{"compound": "cubic Ca3Al2Si3O12", "space_group": "Ia-3d, #230", "system": "Hf-for-Al substitution", "method": "ML-DD-RSH-CAM", "remark": "further charges may be stable", "(0/−) CTL above the VBM [eV]": 8.50}
{"compound": "tetragonal K4Mg2OsNbO6F6", "space_group": "I4/mmm, #139", "method": "ML-r2SCAN+rVV10", "electron effective mass [m_0]": 2.69}
{"compound": "rhombohedral Sr2SeS", "space_group": "R-3m, #166", "system": "(10-17)-oriented surface, from the bulk band edges", "method": "ML-HSE06 hybrid DFT", "ionization potential [eV]": 5.21}
{"compound": "amorphous Hf0.51La0.46Nb0.03O1.78", "method": "ML-r2SCAN+rVV10", "remark": "a learned potential made the glass", "density ρ [g cm⁻³]": 7.71}
{"compound": "ruthenium diboride-type OsB2(210) covered by Au(001)", "method": "ML-r2SCAN+rVV10", "remark": "this method failed a lab check", "interfacial cleavage energy [J/m2]": 2.60}
{"compound": "tetragonal LiBa2InTe4", "space_group": "I-4, #82", "system": "(1 0 1)-oriented surface", "method": "ML-r2SCAN+rVV10", "surface energy σ [J/m2]": 0.46}
{"compound": "orthorhombic BaPu6Si6", "space_group": "I212121, #24", "system": "neutral vacancy on the Si sublattice, Si-rich", "method": "ML-r2SCAN meta-GGA", "energy of formation [eV]": 1.84}
{"compound": "cubic V6FeCr", "space_group": "Pm-3, #200", "system": "(2 1 1)-oriented surface", "method": "ML-r2SCAN meta-GGA", "vacuum work function [eV]": 4.01}
{"compound": "trigonal Ti2Zn4N", "space_group": "P-3m1, #164", "method": "ML-r2SCAN meta-GGA", "modulus of rigidity (G) [GPa]": 70}
{"compound": "orthorhombic Mg2SiO4", "space_group": "Pnma, #62", "system": "Hg-for-Mg substitution", "method": "ML-r2SCAN with HSE06 band edges", "remark": "further charges may be stable", "(0/−) CTL above the VBM [eV]": 5.65}
{"compound": "monoclinic Na2Rb3GeP3", "space_group": "P21/c, #14", "system": "temperature: 300", "method": "ML-r2SCAN+rVV10", "Tr(κ_L)/3 of the isotopically pure material at room temperature (BTE, r2SCAN functional) [W/mK]": 0.73}
{"compound": "Ge/InAs0.25P0.75 on In0.5Al0.5As(001)", "method": "ML-HSE06 + spin-orbit coupling", "remark": "this method failed a lab check", "VBO (Ge relative to InAs0.25P0.75) [eV]": 0.88}
{"compound": "cubic Pd", "space_group": "Fm-3m, #225", "system": "isolated Si impurity", "method": "ML-r2SCAN meta-GGA", "dissolution energy from the elemental solute [eV]": -1.83}
{"compound": "I4/mmm Pt2Si(101)/Fm-3m CaF2(110) junction", "method": "ML-r2SCAN+rVV10", "remark": "this method failed a lab check", "work of separation (WoS) [J/m2]": 0.53}
{"compound": "tetragonal Bi47VSn16O16", "space_group": "I4/mmm, #139", "method": "ML-r2SCAN meta-GGA", "formation enthalpy [eV atom⁻¹]": -0.42}
{"compound": "orthorhombic Ca3FeO4", "space_group": "Pmmm, #47", "system": "migration of the Fe vacancy, ion charge: 2, path: the easiest", "method": "ML-r2SCAN on a learned potential's paths", "diffusion energy barrier [eV]": 1.49}
{"compound": "orthorhombic SrMgZn2Ga", "space_group": "Imm2, #44", "method": "ML-r2SCAN meta-GGA", "modulus of rigidity (G) [GPa]": 29.7}
{"compound": "monoclinic Sr2CeF7", "space_group": "P21/c, #14", "method": "ML-r2SCAN meta-GGA", "electron effective mass [m_0]": 48}
{"compound": "tetragonal Ba2CuO2F2", "space_group": "I4/mmm, #139", "method": "ML-HSE06 hybrid DFT", "electronic contribution to the dielectric constant": 3.60}
{"compound": "CdGa3Co2Ni4Ge2", "space_group": "P4mm", "method": "ML-r2SCAN+rVV10", "bulk modulus B_0 [GPa]": 151}
{"compound": "Mg7As4Se13", "space_group": "C2/m", "method": "ML-HSE06 hybrid DFT", "estimated band gap [eV]": 1.58}
{"compound": "triclinic Lu2V2O7", "space_group": "P1, #1", "method": "ML-r2SCAN+U", "formation enthalpy [eV atom⁻¹]": -3.18}
{"compound": "monoclinic La6As2N", "space_group": "P21/c, #14", "system": "neutral vacancy on the N sublattice, N-rich", "method": "ML-r2SCAN+rVV10", "energy of formation [eV]": 3.70}
{"compound": "Al0.125In0.875P/Ga0.6875Al0.3125As, coherently strained to (001)-oriented GaP", "method": "ML-HSE06 + spin-orbit coupling", "remark": "this method failed a lab check", "CBO (Al0.3125Ga0.6875As relative to In0.875Al0.125P) [eV]": 0.30}
{"compound": "TiMn4C5", "space_group": "Amm2", "method": "ML-r2SCAN meta-GGA", "modulus of rigidity (G) [GPa]": 154}
{"compound": "hexagonal BaMg8Sc4N10", "space_group": "P63/mmc, #194", "system": "(11-20)-oriented surface", "method": "ML-r2SCAN+rVV10", "ionization potential [eV]": 3.39}
{"compound": "C10H17", "space_group": "P-1", "method": "ML-r2SCAN meta-GGA", "estimated band gap [eV]": 4.12}
{"compound": "trigonal Re2Al3", "space_group": "P-3m1, #164", "method": "ML-r2SCAN meta-GGA", "resistivity ρ at 300 K [uOhm cm]": 32.7}
{"compound": "Im-3m V(100)/F-43m AlSb(110) junction", "method": "ML-r2SCAN+rVV10", "remark": "this method failed a lab check", "work of separation (WoS) [J/m2]": 2.53}
{"compound": "tetragonal ScTiRh6", "space_group": "P4/mmm, #123", "method": "ML-r2SCAN meta-GGA", "bulk modulus B_0 [GPa]": 227}
{"compound": "monoclinic As3InO6", "space_group": "P21/m, #11", "system": "temperature: 300", "method": "ML-r2SCAN meta-GGA", "Tr(κ_L)/3 of the isotopically pure material at room temperature (BTE, r2SCAN functional) [W/mK]": 1.90}
{"compound": "monolayer PtS2 on NiAl(110)", "method": "ML-r2SCAN+rVV10", "W_ad (unrelaxed) [J/m2]": 1.35}